These calculated values have been blurred a little, so none is exact.

Within the approximate HSE06 approximation, the pairing energy (neutral defects, positive if bound) for a defect pair of an In substitutional on Zn and a Mg substitutional on Zn in zinc oxide takes the value about -0.02 eV.
Here the pairing energy (neutral defects, positive if bound) for a defect pair of a Sc substitutional on Hf and a Zr substitutional on Hf in baddeleyite-type hafnium oxide is given by approximate HSE06 as about 0.2 eV.
The pairing energy (neutral defects, positive if bound) obtained with approximate HSE06 for a defect pair of a F substitutional on O and a Ge substitutional on Al in α-alumina is 4.0 eV.
For a defect pair of a Hf substitutional on Si and a Zr substitutional on Si in alpha-quartz silica (P3_221, no. 154), the approximate HSE06 pairing energy (neutral defects, positive if bound) is -0.42 eV.
With the approximate HSE06 functional, the pairing energy (neutral defects, positive if bound) for Fe on Ga's site next to interstitial H in β-Ga2O3 (C2/m) works out to about 1.38 eV.
The predicted pairing energy (neutral defects, positive if bound) for a defect pair of an In substitutional on Zn and a N substitutional on Se in zinc selenide, using approximate HSE06, is 2.8 eV.
When a defect pair of an In substitutional on Sn and an Y substitutional on Sn in α-tin monoxide (P4/nmm, no. 129) is treated with approximate HSE06, the pairing energy (neutral defects, positive if bound) is 1.5 eV.
For a defect pair of a Be substitutional on Ga and a Mg substitutional on Ga in beta-gallium oxide (C2/m, no. 12), we find the approximate HSE06 pairing energy (neutral defects, positive if bound) to be about 0.39 eV.
